Neural-network predictions for real and hypothetical materials (not calculations):

Q: What does ML-r2SCAN+rVV10, without spin-orbit coupling, over all directions give for AlSiO3 [P-31m, trigonal]?
A: The electron effective mass m* is 0.8 m₀.

Q: What does ML-r2SCAN+rVV10 give for Cs2TlGaNiSn [P31m]?
A: The Drude plasma frequency is 2.7 eV.

Task: estimate the ML-r2SCAN meta-GGA result for the (001) surface of Sr8Pt10RhAu [P-4, tetragonal].
Answer: surface energy 0.9 J/m2

Task: estimate the ML-HSE06 with spin-orbit coupling where it matters, over all directions result for AlInCuO4 [P312, trigonal].
Answer: electron effective mass m* 3 m₀

Task: estimate the ML-r2SCAN+rVV10 result for the NbNi2Se3 bilayer (remark: this method failed a lab check).
Answer: reversible work of separation per unit interface area 0.35 J/m2

Q: What does ML-HSE06 hybrid DFT give for Li7V3Ga8Sb14O44 [R3]?
A: The predicted VBM–CBM gap is 3.2 eV.

Task: estimate the ML-HSE06 hybrid DFT result for the point defect Pu_In in K2InPuO6 [Fm-3m, cubic] (remark: further charges may be stable).
Answer: (+1/0) thermodynamic transition level above the valence band edge 2.0 eV

Task: estimate the ML-r2SCAN with hybrid band edges result for the a-Gd0.6Ta0.4O1.9/GaN heterojunction (remark: a learned potential made the glass; this method failed a lab check).
Answer: conduction band discontinuity ΔE_c (positive if higher in Gd0.6Ta0.4O1.9) 1.7 eV

Q: What does ML-r2SCAN+rVV10 with HSE06 band edges give for a PbF2(110)/LiB3O5(100) stack?
A: The valence band discontinuity ΔE_v (positive if higher in PbF2) is 0.9 eV.

Task: estimate the ML-r2SCAN meta-GGA result for SrPd2Zn3 [P6/mmm, hexagonal].
Answer: Drude plasma frequency 5.9 eV

Q: What does ML-r2SCAN meta-GGA give for Sm2MnAu3Sn4 [C2/m, monoclinic]?
A: The Drude plasma frequency is 3.2 eV.

Q: What does ML-r2SCAN+rVV10 with HSE06 band edges give for Re(0001) in contact with Zr-terminated SrZrO3(010)?
A: The Schottky barrier to the conduction band is 1.9 eV.

Q: What does ML-r2SCAN+rVV10 give for the (023) surface of Sr3Bi2Ti [Cmcm, orthorhombic]?
A: The vacuum work function is 2.8 eV.

Q: What does ML-r2SCAN+rVV10 give for Fm-3m NbN(100) on P6322 BaAl2O4(0001) (remark: this method failed a lab check)?
A: The work of separation (WoS) is 1.6 J/m2.

Q: What does ML-HSE06 hybrid DFT give for RbSc(SO3)2 [P63mc]?
A: The clamped-ion dielectric permittivity ε(∞) is 2.7.

Q: What does ML-r2SCAN meta-GGA give for Ga and Nb on each other's sites in GaNbO4 [P2/c] (charge: 0)?
A: The E_f (close antisite pair) is 0.8 eV.

Q: What does ML-r2SCAN meta-GGA give for the (10-12) surface of CaAuSi [P63/mmc, hexagonal]?
A: The vacuum work function is 3.6 eV.

Task: estimate the ML-HSE06 + spin-orbit coupling result for the In0.5Al0.1875Ga0.3125As–In0.375Al0.25Ga0.375P0.75Sb0.25 heterointerface (substrate: Zn0.4375Cd0.5625Se(001)) (remark: this method failed a lab check).
Answer: valence band discontinuity ΔE_v (positive if higher in In0.5Al0.1875Ga0.3125As) -0.1 eV

Task: estimate the ML-r2SCAN meta-GGA result for Ru11O2 [P1, triclinic].
Answer: Drude plasma frequency 3.5 eV

Task: estimate the ML-r2SCAN meta-GGA result for Co3RuB4 [Imm2].
Answer: ΔH_f -0.2 eV/atom

Task: estimate the ML-HSE06, on the structure from r2SCAN+U+rVV10 result for Li16CaMn8Tl7Cl48 [P-1].
Answer: high-frequency dielectric constant (HSE06) 3.3

Q: What does ML-DD-RSH-CAM give for Ho on Ca's site in CaAgScSe3 [P21/m] (remark: further charges may be stable; 4f levels left out)?
A: The (+1/0) thermodynamic transition level above the valence band edge is 1.5 eV.

Q: What does ML-r2SCAN+rVV10 with HSE06 band edges give for a Ba3P4(010)/SnSe(100) (Pnma) stack?
A: The valence band discontinuity ΔE_v (positive if higher in Ba3P4) is 0.2 eV.

Q: What does ML-r2SCAN+rVV10 with HSE06 band edges give for a t-HfO2(100)/Y3Al5O12(110) stack?
A: The valence band discontinuity ΔE_v (positive if higher in HfO2) is 0.3 eV.

Task: estimate the ML-r2SCAN meta-GGA result for a dilute Cu impurity in face-centered cubic Pt.
Answer: solution energy relative to the elemental solute -0.4 eV

Q: What does ML-r2SCAN meta-GGA give for the neutral point defect Vac_Sc in Sc3MnC4 [Immm, orthorhombic] (scandium chemical potential at its upper limit)?
A: The energy of formation is 4.5 eV.

Task: estimate the ML-r2SCAN meta-GGA result for Mo3N4 [Pnnm, orthorhombic].
Answer: room-temperature resistivity 49 μΩ-cm

Q: What does ML-r2SCAN+rVV10 with HSE06 band edges give for a rhombohedral GeTe(11-20)/TiO2(101) (I41/amd) stack?
A: The valence band discontinuity ΔE_v (positive if higher in GeTe) is 3.4 eV.

Q: What does ML-r2SCAN meta-GGA give for the (10-11) surface of Ba15Cu4Ni2Pd8Au2 [P3m1, trigonal]?
A: The surface energy is 0.5 J/m2.

Q: What does ML-r2SCAN+rVV10 with HSE06 band edges give for a LiH(100)/Cs2O(10-14) stack, lattice match 2?
A: The valence band discontinuity ΔE_v (positive if higher in LiH) is -0.5 eV.

Q: What does ML-HSE06 hybrid DFT give for HgRuF6 [P-31c, trigonal]?
A: The predicted VBM–CBM gap is 2.2 eV.

Q: What does ML-r2SCAN meta-GGA give for Cs6Bi3RhSe8 [C2/c, monoclinic]?
A: The high-frequency dielectric constant ε_∞ (r2SCAN) is 5.6.